The numbers that follow are not calculations or measurements: all are machine-learned estimates of what the specified method would give. Some random noise has been added.

For reference, the ML-r2SCAN interfacial segregation energy (energy at the preferred interface site, taking the semiconductor interior as zero) for a single Pt interstitial at the buried interface of Er5Si3 (Mn5Si3 type)-covered Ge(111) (remark: an idealized interface) is about -2.9 eV.
Using ML-r2SCAN, we find that the interfacial dopant segregation energy for Ag at an interstitial site at the interface between Y (hcp) and Ge(111) (remark: an idealized interface) is -2.9 eV.
ML-HSE06 puts the total binding energy (energy released on assembling the neutral cluster from isolated neutral defects) for a complex of one vacancy and two C on adjoining lattice sites in diamond-cubic Ge (Fd-3m) at 0.3 eV.
In the case of NbGe2 on Si(100) with an interstitial Li atom at the interface (remark: an idealized interface), the segregation energy (minimum dopant energy over interface sites minus its energy within the semiconductor) from ML-r2SCAN is -0.5 eV.
Turning to Au(111) bonded to MoN-terminated δ-MoN-structured MoN(11-20) with O at an areal density of 12.5 nm^-2 in between (remark: this method has passed no lab check, and failed one on pairs that react), the ML-r²SCAN+rVV10 work of separation (relaxed separated slabs minus the joined interface, per unit area, with the impurity on its preferred side) amounts to 0.4 J m⁻².
For reference, the ML-r2SCAN segregation energy (dopant energy at the best interface site minus that inside the semiconductor) for an interface between Mg and Si(110) containing one W atom in an interstitial position (remark: an idealized interface) is -1.6 eV.
The ML-HSE06 value of the binding energy (positive if they attract) (between neutral defects) for P_Ca-Bi_F in fluorite calcium difluoride is 6.7 eV.
Note on interstitial Pt in the interfacial region of Nb/Ge(100) (remark: an idealized interface): segregation energy (best interface site versus semiconductor bulk, negative values favour pile-up) with ML-r2SCAN is -2.4 eV.
